{"compound": "Cr2TiSi6", "space_group": "C222, no. 21", "method": "ML-r2SCAN meta-GGA", "smallest principal plasma frequency [eV]": 1.25}
{"compound": "ZnAu2Ag", "space_group": "I4/mmm, no. 139", "method": "ML-r2SCAN meta-GGA", "smallest principal plasma frequency [eV]": 8.34}
{"compound": "W2Zn3V2Sc2S3", "space_group": "P1, no. 1", "method": "ML-r2SCAN meta-GGA", "smallest principal plasma frequency [eV]": 0.88}
{"compound": "SrPd2SnAl2", "space_group": "Cmcm", "method": "ML-r2SCAN meta-GGA", "smallest principal plasma frequency [eV]": 3.23}
{"compound": "AlSiTe4", "space_group": "I-4", "method": "ML-r2SCAN+rVV10", "smallest principal plasma frequency [eV]": 2.08}
{"compound": "Ru4Mg5", "space_group": "I4/mmm", "method": "ML-r2SCAN meta-GGA", "smallest principal plasma frequency [eV]": 2.31}
{"compound": "Ba2Mg12In5", "space_group": "R-3m", "method": "ML-r2SCAN meta-GGA", "smallest principal plasma frequency [eV]": 3.18}
{"compound": "Pt12CeMg3", "space_group": "P4/mmm, no. 123", "method": "ML-r2SCAN meta-GGA", "smallest principal plasma frequency [eV]": 2.89}
{"compound": "Sr4MgGe8PdPt6", "space_group": "P-4m2, no. 115", "method": "ML-r2SCAN meta-GGA", "smallest principal plasma frequency [eV]": 2.69}
{"compound": "CoCrZnP2", "space_group": "I-4m2, no. 119", "method": "ML-r2SCAN meta-GGA", "smallest principal plasma frequency [eV]": 1.91}
{"compound": "Sr2Ba2Au", "space_group": "C2/m", "method": "ML-r2SCAN meta-GGA", "smallest principal plasma frequency [eV]": 1.66}
{"compound": "Sc5Co2Sb", "space_group": "I4/mcm", "method": "ML-r2SCAN meta-GGA", "smallest principal plasma frequency [eV]": 1.51}
{"compound": "GaRh2Nb", "space_group": "P4/mmm, no. 123", "method": "ML-r2SCAN meta-GGA", "smallest principal plasma frequency [eV]": 5.86}
{"compound": "Rh2Ni4Co2FeZn", "space_group": "P4mm, no. 99", "method": "ML-r2SCAN meta-GGA", "smallest principal plasma frequency [eV]": 4.57}
{"compound": "Co5LuB2", "space_group": "Immm, no. 71", "method": "ML-r2SCAN meta-GGA", "smallest principal plasma frequency [eV]": 3.10}
{"compound": "Ga3Rh5Ba", "space_group": "Cmcm, no. 63", "method": "ML-r2SCAN meta-GGA", "smallest principal plasma frequency [eV]": 2.25}
{"compound": "PtNiCo2", "space_group": "I-4m2, no. 119", "method": "ML-r2SCAN meta-GGA", "smallest principal plasma frequency [eV]": 6.04}
{"compound": "CuLaBaGe3", "space_group": "R3m, no. 160", "method": "ML-r2SCAN meta-GGA", "smallest principal plasma frequency [eV]": 1.84}
{"compound": "Bi3GaHoLa11TeN2", "space_group": "Pmm2, no. 25", "method": "ML-r2SCAN+rVV10", "smallest principal plasma frequency [eV]": 1.31}
{"compound": "Hf2Mg2N3", "space_group": "Cm, no. 8", "method": "ML-r2SCAN meta-GGA", "smallest principal plasma frequency [eV]": 1.73}
{"compound": "CoNiP", "space_group": "Pnma, no. 62", "method": "ML-r2SCAN meta-GGA", "smallest principal plasma frequency [eV]": 2.17}
{"compound": "VTa3", "space_group": "C2/m, no. 12", "method": "ML-r2SCAN meta-GGA", "smallest principal plasma frequency [eV]": 3.51}
{"compound": "VTi4Te8", "space_group": "R-3m, no. 166", "method": "ML-r2SCAN+rVV10", "smallest principal plasma frequency [eV]": 1.06}
{"compound": "RhBi2Ni3ZnBa3", "space_group": "R-3m, no. 166", "method": "ML-r2SCAN+rVV10", "smallest principal plasma frequency [eV]": 1.02}